Estimates, from a fitted model

Columns: ML-estimated fundamental gap [electron-volts]; ML-estimated volume per atom [Å³/atom]; ML-estimated bulk modulus [gigapascals]
Na2HfCoSe4 = 1.4, 23, 44.4
Zn2SeSO7 = 5.2, 12.6, 56
KFe2B0.03Bi0.97O5 = 1.9, 13.7, 89
Rb2.97SnAg0.03F7 = 5.6, 18.6, 26.8
Rb2Ga3AgSe6 = 1.9, 28, 27.2
Sr0.7Ca0.3GaAsO = 1.8, 20, 66
CsMgBiS3 = 1.9, 29, 25.5
K7Si8As3O27 = 5.8, 14.4, 54